Machine-learning estimates, not calculations

P63/mmc LiNbO2(0001) on Pnma Ca2Si(100) by surrogate r2SCAN+rVV10 => work of separation 1.45 J m⁻²
fcc Cu(100) on orthorhombic K2S3(100) by surrogate r2SCAN+rVV10 (remark: this method failed a lab check: work of separation) => work of separation 1.53 J m⁻²
TiN(001) in contact with PdCoO2(01−12) by surrogate r2SCAN+rVV10 (remark: this method has passed no lab check, and failed one on pairs that react) => work of separation 1.81 J m⁻²
Pm-3m RuAl(100) on Fm-3m Au(111) by surrogate r2SCAN+rVV10 => work of separation 3.37 J m⁻²
hcp Lu(0001) on triclinic HfZrO4(110) [baddeleyite (110)] by surrogate r2SCAN+rVV10 (remark: this method failed a lab check: work of separation) => work of separation 2.32 J m⁻²
I4mm Pb2ZrTiO6(110) [perovskite (100)] on Pnma CaZrO3(010) by surrogate r2SCAN+rVV10 => work of separation 2.91 J m⁻²
Cd(0001) in contact with LaGaO3(120) by surrogate r2SCAN+rVV10 (remark: this method failed a lab check: a work of adhesion's change between two substrates) => work of separation 0.6 J m⁻²
rhombohedral PdCoO2(0001) on anti-ThCr2Si2-type Gd2BiO2(101) by surrogate r2SCAN+rVV10 => work of separation 3.82 J m⁻²
tetragonal WSi2(001) on HfO2(010) (Pbca) by surrogate r2SCAN+rVV10 (remark: this method failed a lab check: work of separation) => work of separation 2.11 J m⁻²
CsCl-type YbPd(110) on hexagonal Nb3S4(10-10) by surrogate r2SCAN+rVV10 => work of separation 2.02 J m⁻²
L12 NbRh3(110) on pyrite-type RuTe2(110) by surrogate r2SCAN+rVV10 (remark: this method failed a lab check: work of separation) => work of separation 3.2 J m⁻²
CoAl(110) in contact with ReO3(110) by surrogate r2SCAN+rVV10 (remark: this method has passed no lab check, and failed one on pairs that react) => work of separation 1.26 J m⁻²
cubic LaH2(111) on trigonal MgAl2C2(0001) by surrogate r2SCAN+rVV10 (remark: this method failed a lab check: work of separation) => work of separation 0.98 J m⁻²
R-3m RbTmS2(10-14) on P-31m BaSb2O6(11-20) by surrogate r2SCAN+rVV10 => work of separation 0.87 J m⁻²
anti-ThCr2Si2-type Gd2BiO2(001) on CsCl-type PrHg(110) by surrogate r2SCAN+rVV10 => work of separation 2.01 J m⁻²
monoclinic SrNb2O6(010) on monoclinic Cu2GeSe3(010) by surrogate r2SCAN+rVV10 => work of separation 0.65 J m⁻²
rock-salt TbTe(100) on cubic Co2MnGa(110) by surrogate r2SCAN+rVV10 => work of separation 1.84 J m⁻²
fcc Rh(100) on oP10-CrB4(101) by surrogate r2SCAN+rVV10 => work of separation 4.76 J m⁻²
cubic LaPb3(110) on fcc Cu(100) by surrogate r2SCAN+rVV10 => work of separation 1.88 J m⁻²
orthorhombic Cr3C2(001) on bcc Li(100) by surrogate r2SCAN+rVV10 => work of separation 2.06 J m⁻²
cubic TiW(110) [bcc (110)] on rosiaite-type PbSb2O6(10-11) by surrogate r2SCAN+rVV10 (remark: this method failed a lab check: work of separation) => work of separation 3.66 J m⁻²
P42/mnm CoGa3(100) on I4/mmm Sr3Ti2O7(001) by surrogate r2SCAN+rVV10 (remark: this method failed a lab check: work of separation) => work of separation 0.95 J m⁻²
α-Pt2Si(100) on tetragonal BaNb4O6(100) by surrogate r2SCAN+rVV10 => work of separation 2.63 J m⁻²
P-3m1 NiTe2(0001) on R-3m GeSb2Te4(0001) by surrogate r2SCAN+rVV10 (remark: this method failed a lab check: work of separation) => work of separation 0.3 J m⁻²
CrB-type TaB(111) on orthorhombic YSi(111) by surrogate r2SCAN+rVV10 => work of separation 3.42 J m⁻²
R-3m LiPb(11-20) on Fm-3m NaH(100) by surrogate r2SCAN+rVV10 (remark: this method failed a lab check: work of separation) => work of separation 0.44 J m⁻²
Fm-3m Cu(110) on I4/mcm CoSn2(110) by surrogate r2SCAN+rVV10 => work of separation 2.3 J m⁻²
P63/mmc Zr(0001) on Cmc21 Bi2GeO5(100) by surrogate r2SCAN+rVV10 (remark: this method failed a lab check: work of separation) => work of separation 4.79 J m⁻²
I4/m Ti4O5(101) on P-3m1 La2O3(0001) by surrogate r2SCAN+rVV10 (remark: this method failed a lab check: work of separation) => work of separation 2.11 J m⁻²
L12 CuAu3(110) on fluorite CaF2(110) by surrogate r2SCAN+rVV10 (remark: this method failed a lab check: work of separation) => work of separation 0.73 J m⁻²
Pm-3m HfIr3(110) on Im-3m Li(100) by surrogate r2SCAN+rVV10 => work of separation 3.33 J m⁻²
Im-3m Ir3Ge7(110) on P4mm PbTiO3(100) by surrogate r2SCAN+rVV10 (remark: this method failed a lab check: work of separation) => work of separation 1.15 J m⁻²